Machine-learning estimates, not calculations

Formula & Space group & System & Theory & Migration barrier [eV] \\
\hline
La2O3 & P-3m1 & Ni_La-V_La pair [-2], hexagonal & estimated HSE06 & 2.06 \\
Y2O3 & - & interstitial Se atoms [+2], bixbyite & ML-r2SCAN & 1.58 \\